# Predictions of a model fitted to DFT for materials that may not exist (not calculations)

Calculations on Sr3Ag6HgPd2F18 (P1) with ML-r²SCAN yield an elastic stiffness constant C11 of 79 GPa. With ML-r²SCAN, we obtain for La3Cu2 (C2/c) an elastic stiffness constant C11 of 54 GPa. With ML-r²SCAN, we obtain for Ti4Ir5Rh2 (C2/m) an elastic stiffness constant C11 of 404 GPa. Calculations on NaSnTe2AsP (Cm) with ML-r2SCAN+rVV10 yield an elastic stiffness constant C11 of 50 GPa. With ML-r²SCAN, we obtain for Pt5CdAs (P4/mmm) an elastic stiffness constant C11 of 274 GPa. Calculations on Ti8Si (C2/m) with ML-r²SCAN yield an elastic stiffness constant C11 of 182 GPa. With ML-r²SCAN, we obtain for La2Ta2Ge2C (C2/m) an elastic stiffness constant C11 of 199 GPa. With ML-r2SCAN+rVV10, we obtain for Be2Al5Si2As9 (C2) an elastic stiffness constant C11 of 142 GPa.